None of the values below was calculated or measured; each is a machine-learned estimate of what the named method would yield. Some random noise has been added.

Within the ML-r2SCAN approximation, the dopant segregation energy for the amorphous Hf2La2O7/Si(001) heterointerface hosting Mg on a host lattice site (remark: an idealized interface; a learned potential made the glass) takes the value -1.8 eV.
ML-r2SCAN puts the best-site segregation energy (interface minus semiconductor interior) for an extra Al atom between lattice sites placed at the Cr-on-Si(111) interface (remark: an idealized interface) at -1.89 eV.
With the ML-r2SCAN functional, the interface segregation energy (referenced to the dopant inside the semiconductor, negative if the best interface site attracts it) for Sb substituting for Si at the interface of Si(111) with an overlayer of Mo3Ge (A15) (remark: an idealized interface) works out to -0.5 eV.
Based on ML-r2SCAN, the interface segregation energy (lowest-energy interface site minus semiconductor bulk site) for As occupying one Si site at the plane of contact between Ni2Si (Co2Si type) and SiGe(001) (remark: an idealized interface) is estimated at -0.9 eV.
[ML-r2SCAN] The bulk-to-interface segregation energy for one Ga atom in place of a host Si atom at the plane of contact between NiGa and SiGe(001) (remark: an idealized interface) is -0.71 eV.
At the ML-r2SCAN level, the interface segregation energy (lowest-energy interface site minus semiconductor bulk site) for the Sn/Si(111) heterointerface hosting In at a site normally held by Si (remark: an idealized interface) is -1.13 eV.
Entry for the LaB6/Si(111) interface with an extra N atom between lattice sites (remark: an idealized interface): ML-r2SCAN minimum segregation energy (interface minus semiconductor interior, at the most favourable site) = -2.0 eV.
Result for the LaSn3/Si(110) heterointerface hosting the Mn_i defect (remark: an idealized interface), ML-r2SCAN level, segregation energy per dopant atom: -2.3 eV.
Next is an extra B atom between lattice sites at the plane of contact between Mo3Ga and Si(110) (remark: an idealized interface), where ML-r2SCAN puts the segregation energy (negative when the best interface site is more stable than a site inside the semiconductor) at -3.6 eV.
